Estimated by a model fitted to DFT

## 4H-SiC, Co at a site normally held by Si and a vacancy on the Si sublattice side by side
ML-predicted HSE06 results
pair binding energy for a Fermi level at the valence band's top: 0.46 eV

## monoclinic HfO2, Ta occupying one Hf site and the I-on-O substitution side by side
ML-estimated HSE06 results
binding energy (attraction positive) for I_O(+1) + Ta_Hf(+1) → I_O–Ta_Hf(+2): -0.03 eV

## α-Al2O3, complex of substitutional Si on the Al site and B at a site normally held by Al at nearest-neighbour separation
ML-HSE06 results
charge-neutral pair binding energy: 1.11 eV